Surrogate-model predictions

1. silicon, interstitial Ni next to an extra, interstitial Ni atom: ML-HSE06 equilibrium binding energy at mid-gap 0.12 eV
2. α-quartz SiO2, nearest-neighbor pair of S in place of one O atom and a Ca_Si substitution: ML-estimated HSE06 (remark: shallow levels aren't counted) ε(-1/-2) referenced to the valence band edge 4.55 eV
3. monoclinic HfO2 in P21/c, Ag on Hf's site next to La on Hf's site: surrogate HSE06 binding energy (positive if they attract) (Ag_Hf(-2) + La_Hf(-1) → Ag_Hf–La_Hf(-3)) 0.09 eV
4. baddeleyite (ZrO2), complex of the Ni interstitial and Al at a site normally held by Zr at nearest-neighbour separation: ML-predicted HSE06 (remark: shallow levels aren't counted) ε(+2/+1) above the valence band maximum 1.15 eV
5. 3C-SiC, Sc on C's site next to interstitial Co: ML-estimated HSE06 binding energy (positive if they attract) (Sc_C(0) + Co_i(+1) → Sc_C–Co_i(+1)) 1.2 eV